Estimated by a model fitted to DFT

Task: estimate the ML-r2SCAN+rVV10 result for the TiN(001)–β-silicon nitride-type Si₃N₄(101̄0) interface (remark: this method failed its lab check).
Answer: ideal work of separation (W_sep) 1.32 J/m^2

Q: What does ML-r2SCAN+rVV10 give for NiB(010) grown on TiO₂(100) (P4₂/mnm) (remark: this method failed a lab check: work of separation)?
A: The separation work is 0.84 J/m^2.

Q: What does ML-r2SCAN+rVV10 give for the Pb(001)–ZnF₂(110) interface (remark: this method failed a lab check: a work of adhesion's change between two substrates)?
A: The ideal work of separation (W_sep) is 0.44 J/m^2.

Q: What does ML-r2SCAN+rVV10 give for Pm-3m TbMg(100) on P43212 SiO2(101) (remark: this method failed a lab check: work of separation)?
A: The separation work is 3.16 J/m^2.